interface between VRh3 and 4H-SiC(000-1) by ML-r2SCAN → interface energy 0.6 J/m²
KRb5O3 in P2/m, (111) facet by ML-r2SCAN → ionization energy 1.6 eV
TaAu2AgSe4 in P-42m, (211) facet by ML-r2SCAN+rVV10 → surface energy 0.5 J/m2
Cu2Ag2IrF10 in P-6m2 by ML-r2SCAN → formation energy -1.6 eV/atom